Crystal	Symmetry	System	Functional	Remark	Result
RbBa18GdTe7S15	P21	-	ML-r²SCAN+rVV10	-	K_0 35.8 GPa
Cd7AuIn32Se24	P1	(100) surface	ML-r²SCAN+rVV10	-	surface energy 0.44 J/m^2
GaAsSb (68.75% Sb)–InAlP (31.25% In) heterointerface, (001) orientation, at the in-plane lattice constant of GaSb	-	-	ML-HSE06 + SOC	this method failed a lab check	valence band offset of GaAs0.3125Sb0.6875 with respect to In0.3125Al0.6875P 0.85 eV
Mn5V5Cu4Ni6	P4/mmm	-	ML-DFT-r2SCAN	-	ħω_p 3.01 eV
RbCsSiO3	Ama2	(013) surface	ML-DFT-r2SCAN	-	surface energy 0.38 J/m^2
Ba3Hf8Sc21	P4/mbm	-	ML-DFT-PBEsol	-	K_0 49.1 GPa
BPd	Pnma	-	ML-DFT-r2SCAN	-	ħω_p 4.94 eV
KSrAs	P63/mmc	(0001)-oriented surface	ML-DFT-r2SCAN	-	surface energy 0.37 J/m^2
KIn7Ag8Se14S	Pna21	Cu on In's site, in the growth that favours it most	ML-r²SCAN with HSE06 band edges	further charges may be stable	formation energy with the Fermi level at midgap 0.69 eV
BeAl2HfN4	I-4	hydrogen interstitial (H_i)	an ML model of the study of a defect (r²SCAN, against HSE06's band edges)	further charges may be stable	defect formation energy (DFE) with E_F at the center of the band gap, under defect-favoring growth conditions 0.88 eV
In3AsTe2S	Cm	(310)-oriented surface	ML-r²SCAN+rVV10	-	surface energy 0.52 J/m^2
Pnnm CrB4(100) on P21/m ZrS3(001)	-	-	ML-r²SCAN+rVV10 with HSE06 band edges	this method failed a lab check	electron Schottky barrier 0.19 eV
YNiB4	Pbam	-	ML-r²SCAN, quasi-harmonic to first order	-	mean linear thermal expansion coefficient at room temperature from r2SCAN 7.3 10⁻⁶/K
melt-quenched amorphous P2O5-Nb2O5 (38 mol% Nb2O5, balance P2O5)	-	-	ML-r²SCAN+rVV10	a learned potential made the glass	E-modulus 58 GPa
CsTa3O8	P4/mmm	-	ML-DFT-r2SCAN	-	estimated bandgap 3.02 eV
Nb3W2Si3	Immm	-	ML-DFT-r2SCAN	-	ħω_p 3.42 eV
melt-quenched amorphous S52Te28Sb9Ge6Si5	-	-	an ML model of a learned potential	-	mass density ρ_m 3.74 g/cm^3
hexagonal BN(0001) covered by SrTa2O6(100)	-	-	ML-r²SCAN+rVV10	this method failed a lab check	W_sep 0.35 J/m^2
Er2Mg4ZnAg2Se9	P212121	-	ML-PBE0	without LO-TO splitting	top zone-centre optical mode 307 cm^-1
Ti3HfN4	Pm-3m	neutral titanium vacancy (V_Ti), Ti-rich	ML-DFT-r2SCAN	-	ΔE_f 2.46 eV
Ca0.5Pb0.5TiO3/PbZrO3 on KTa0.75Sb0.25O3(001)	-	-	an ML model of a dielectric-dependent hybrid + SOC	this method failed a lab check	valence band offset of Ca0.5Pb0.5TiO3 with respect to PbZrO3 0.38 eV
RuSb/β-Ga2O3(100) stack	-	-	ML-r²SCAN with HSE06 band edges	this method failed a lab check	electron Schottky barrier 1.02 eV
Mg2TaO4	Pnnm	-	ML-DFT-r2SCAN	-	electron effective mass 3.1 mₑ
Re5Sc6	P4/mbm	(310)-oriented surface	ML-r²SCAN+rVV10	-	surface energy 2.03 J/m^2